Task: estimate the ML-r²SCAN+rVV10 result for B2 PrCd (110) with a tetragonal MoSi2 (001) overlayer (remark: this method failed a lab check).
Answer: work of interfacial separation 2.79 J/m^2

Q: What does ML-r²SCAN+rVV10 give for tetragonal PtS (101) with a cubic Laves phase YRh2 (100) overlayer (remark: this method failed a lab check)?
A: The work of interfacial separation is 2.86 J/m^2.

Task: estimate the ML-r²SCAN+rVV10 result for orthorhombic Bi2SiO5 (100) with a monoclinic Ta2O5 (100) overlayer (remark: this method failed a lab check).
Answer: work of interfacial separation 1.88 J/m^2

Task: estimate the ML-r²SCAN+rVV10 result for tetragonal CuAlSe2 (103) with a trigonal TiSe2 (0001) overlayer (remark: this method failed a lab check).
Answer: work of interfacial separation 0.27 J/m^2

Task: estimate the ML-r²SCAN+rVV10 result for cubic BaZrO3 (110) with a cubic MgAu (110) overlayer (remark: this method failed a lab check).
Answer: work of interfacial separation 1.37 J/m^2

Task: estimate the ML-r²SCAN+rVV10 result for tetragonal Mo2N (001) with a 3C-Ag (100) overlayer (remark: this method failed a lab check).
Answer: work of interfacial separation 2.29 J/m^2

Q: What does ML-r²SCAN+rVV10 give for P-6m2 WC(10-10) on Fm-3m KCl(100) (remark: this method failed a lab check)?
A: The work of interfacial separation is 0.30 J/m^2.

Q: What does ML-r²SCAN+rVV10 give for orthorhombic SrZnO2 (101) with a face-centered cubic Pb (110) overlayer (remark: this method failed a lab check)?
A: The work of interfacial separation is 0.69 J/m^2.